None of the values below was calculated or measured; each is a machine-learned estimate of what the named method would yield. Some random noise has been added.

Turning to an interface holding 4.8e14 H atoms per square centimetre between Os(0001) and CrB-type VB(111) (remark: this method has passed no lab check, and failed one on pairs that react), the ML-r2SCAN+rVV10 relaxed separation work amounts to 4.42 J/m2.
For an overlayer of Ni(001) on RuO2(110) (rutile structure) with 2/3 ML of C at the buried interface (remark: not checked against measurements), we find the ML-r2SCAN interfacial work of separation to be about 1.5 J/m².
The value we adopt for the ML-r2SCAN interfacial work of separation (both surfaces relaxed, impurity retained by the one that binds it more strongly) of CuAu(101) on molybdenum disilicide-type WSi2(101) with F at an areal density of 11.1 nm^-2 where the two meet (remark: not checked against measurements) is 0.0 J/m2.
Based on ML-r2SCAN, the work of separation for the In(101)/α-cristobalite-type SiO2(101) interface with F at an areal density of 8.6 nm^-2 (remark: not checked against measurements) is estimated at 0.4 J/m2.
ML-r2SCAN relaxed adhesion energy (work per area to split the interface, minimized over which surface keeps the impurity) for a film of CuZn(110) on N-ended tungsten carbide-type TaN(0001) with S impurities at 3.4e14 cm⁻² at the interface (remark: not checked against measurements): 0.6 J/m².
Within the ML-r2SCAN+rVV10 approximation, the relaxed work of separation (impurity left on the energetically preferred surface) for the Cr(110)-on-anti-CdI2-type Ta2C(0001) interface carrying an amount of N equivalent to 1/4 ML (remark: this method has passed no lab check, and failed one on pairs that react) takes the value 4.8 J/m2.
This section concerns an interface holding a sheet density of 3.9e14 H atoms per cm² between Ta(110) and N-ended ε-Fe2N-type Ta2N(11-21) (remark: not checked against measurements), whose work of adhesion (energy per area to part the interface into relaxed surfaces, leaving the impurity where the energy is lower) in ML-r2SCAN is about 3.50 J/m2.
The short answer is that the ML-r2SCAN interfacial work of separation (both surfaces relaxed, impurity retained by the one that binds it more strongly) for an interface holding 3/4 ML of Ti between RuAl(110) and rhombohedral MoB2-type MoB2(10-14) (remark: not checked against measurements) is 4.27 J/m2.
Property: work of adhesion (energy per area to part the interface into relaxed surfaces, leaving the impurity where the energy is lower); system: Mg(0001) bonded to TiB(101) (FeB structure) with S at 1/4 monolayer coverage in between (remark: this method has passed no lab check, and failed one on pairs that react); ML-r2SCAN+rVV10 value: about 1.9 J/m2.
In the case of a film of Ag(111) on Ta-ended TaB2(0001) (aluminium diboride structure) with 6.9e14 atoms/cm² of S at the interface (remark: not checked against measurements), the relaxed work of adhesion from ML-r2SCAN is about 0.55 J/m².
For the Tl(0001)/Na2O(111) (antifluorite structure) boundary decorated with 3.3e14 atoms/cm² of O (remark: not checked against measurements), the separation energy per unit area (after relaxation, impurity kept on the side that minimizes the energy) expected from ML-r2SCAN is about 0.3 J/m².
For TiN(001) on TaN-ended Ta2N(11-21) (ε-Fe2N structure) with 0.38 ML of F trapped beneath the film (remark: this method has passed no lab check, and failed one on pairs that react), the ML-r2SCAN+rVV10 work of separation (relaxed separated slabs minus the joined interface, per unit area, with the impurity on its preferred side) is about 1.24 J/m².
System: the Ir(111)/rhombohedral MoB2-type MoB2(10-14) interface after the addition of B impurities at 1.3e15 cm⁻² (remark: not checked against measurements); functional: ML-r2SCAN; interfacial work of separation: 3.6 J/m².
The ML-r2SCAN+rVV10 prediction for the impurity-modified work of separation of the Ir(111)/Sr-ended SrHfO3(010) (orthorhombic perovskite structure) junction incorporating 5.0e14 F atoms per square centimetre (remark: this method failed a lab check: a work of adhesion's change between two substrates) is about 1.3 J/m².
ML-r2SCAN | the Pd(001)/CdF2(111) (fluorite structure) stack with 4.0 Cl atoms per square nanometre between the layers (remark: not checked against measurements) | work of separation (relaxed separated slabs minus the joined interface, per unit area, with the impurity on its preferred side) | about 0.06 J/m2
In ML-r2SCAN, the relaxed separation work (lower of the values for leaving the impurity on the film or on the substrate) associated with O-ended PtCoO2(0001) (delafossite structure) covered first with a sheet density of 4.9e14 H atoms per cm² and then with Pd(001) (remark: not checked against measurements) is 0.82 J/m2.
